| Compound | Theory | Remark | Young's modulus [GPa] |
|---|---|---|---|
| glassy 60.1HfO₂–23.1Ta₂O₅–16.8La₂O₃ (mol%) | ML-r²SCAN+rVV10 | a learned potential made the glass | 109 |
| glassy 69.9ZnO–7.5Al₂O₃–12.9SnO₂–9.7WO₃ (mol%) | ML-r²SCAN+rVV10 | a learned potential made the glass | 99 |